ML estimates:

## Tm2Au2In (P4/mbm, tetragonal), neutral V_Au defect, Au-rich
ML-r²SCAN results
E_form: 1.8 eV

## amorphous Al8As5P19Te68
ML-r²SCAN+rVV10 results
remark: a learned potential made the glass
density ρ: 5.1 g/cm³

## Mg2Al2O5 (Ima2, orthorhombic)
ML-r²SCAN results
direction-averaged phonon thermal conductivity of the isotopically pure crystal at 300 K from the Boltzmann transport equation with r2SCAN: 10 W/(m·K)

## P4/nmm ZrSiSe(001) on Fm-3m CaO(100)
ML-r²SCAN+rVV10 with HSE06 band edges results
remark: this method failed a lab check
n-type SBH: 4.4 eV

## PuSiSe3S (P-1, triclinic), (001) surface, from the bulk band edges
ML-HSE results
ionization potential (IP): 6.4 eV

## amorphous Te0.63Al0.37O1.815
ML-r²SCAN results
remark: a learned potential made the glass
static relative permittivity: 14

## GeSi3 (P-4m2), Sn on Ge's site
ML-HSE results
remark: further charges may be stable
acceptor ionization energy (-/0): 1.5 eV

## amorphous As10Ge54Se36
ML-r²SCAN with HSE06's shift results
remark: a learned potential made the glass; this method failed a lab check
predicted optical gap E_opt from Tauc extrapolation: 0.6 eV

## HfNi6Ge6 (P6/mmm, hexagonal), (20-21) surface
ML-r²SCAN results
E_surf: 1.3 J/m²

## FeV63N64 (Fm-3m, cubic)
ML-r²SCAN results
plasma frequency: 2.9 eV

## Ce2Ni5C3 (P4/mbm, tetragonal), Ni and C on each other's sites, charge: 0
ML-r²SCAN results
site-exchange energy for two neighboring atoms: 2.0 eV

## SrZrO3/Pb0.5Ba0.5TiO3 heterojunction grown on PbZr0.75Ti0.25O3(001)
an ML model of a dielectric-dependent hybrid with spin–orbit coupling results
remark: this method failed a lab check
valence band offset (first layer relative to the second layer): -1.3 eV

## Be3Al3GeBiTe11 (Cm, monoclinic)
ML-r²SCAN+rVV10 results
remark: without LO-TO splitting
maximum zone-center phonon frequency (no LO-TO splitting): 504 1/cm

## Ba8Sn3Bi6O3 (F222, orthorhombic)
ML-r²SCAN results
bulk elastic modulus: 31 GPa

## La5Mo2O12 (Pmmn, orthorhombic), La diffusing interstitially, ion charge: 3, path: the easiest
ML-HSE06 on a learned potential's paths results
activation barrier for hopping: 2.0 eV

## La2MoO6 (I-42m, tetragonal)
ML-r²SCAN results
remark: without LO-TO splitting
maximum zone-center phonon frequency (no LO-TO splitting): 901 1/cm